Estimates from a network trained on simulations.

HfTi3V5Fe5 intermetallic [Cm]; ML-DFT-r2SCAN; CIELAB lightness L*: 80.7
NdSc2Cr2In6RhO18 [P21]; ML-r2SCAN+U; constant-volume specific heat (Cv, 298 K): 0.412 J/(g K)
Li2Ge7Rh4SeS8 [Cmc2_1]; ML-r2SCAN shifted to the HSE06 gap; estimated absorption threshold measured from the band-gap energy: 0.243 eV
TaP3Pb2W3O20 [R3c]; ML-DFT-r2SCAN; hydrostatic pressure coefficient of the energy gap: 5 meV/GPa
Re(10-11) (P6_3/mmc)/BaSrTi2O6(110) (I4mm) [perovskite (100)]; ML-r2SCAN+rVV10; interface dipole potential step ΔV: 0.80 eV
ZrNiGa intermetallic [P-62m]; ML-DFT-r2SCAN; single-crystal elastic constant C33: 210 GPa
VCoTa2 [Ama2]; ML-DFT-r2SCAN; imaginary dielectric function ε_2 (interband only) at 5 eV: 11.9
lanthanum rhodium bismuth arsenide LaRh2BiAs [P4/nmm]; ML-DFT-r2SCAN; imaginary dielectric function ε_2 (interband only) at 1 eV: 27.0
BiHfAsS6 [P-31c]; ML-DFT-r2SCAN; highest infrared-active longitudinal optical mode frequency: 361 1/cm
GaSi6B2Ru12Au3 [P4/mmm]; ML-DFT-r2SCAN; volume-specific absorption cross-section σ_abs/V of a small sphere in H₂O (400–700 nm): 12.7 μm²/μm³
Ti2AgAu intermetallic [P4/mmm]; ML-DFT-r2SCAN; minimum Drude plasma frequency over polarization directions: 4.47 eV
Rb2Y(CO3)2 [R-3m]; ML-r2SCAN shifted to the HSE06 gap; energy at which direct absorption first reaches 10 per micrometre: 6.22 eV